Properties predicted by machine learning for real and hypothetical materials (not simulated directly)

When Ca4V2WO12 in R-3 is calculated with ML-DFT-r2SCAN (remark: without LO-TO splitting), the top zone-centre optical mode is 916 1/cm.
We ran ML-DFT-r2SCAN on TlW on amorphous ZrO2 with 2 O/nm² between them (remark: a learned potential made the glass; this method failed a lab check) and found that its WF_eff is 4.3 eV.
We ran ML-DD-RSH-CAM on a holmium dopant on an aluminum site in AlAgO2 in R-3m, #166 (remark: further charges may be stable; 4f levels left out) and found that its transition level ε(+/0) measured from the VBM is 0.5 eV.
When CuSO3 in P2_1/c, #14 is calculated with ML-DFT-r2SCAN, the electron band mass is 12 m_e.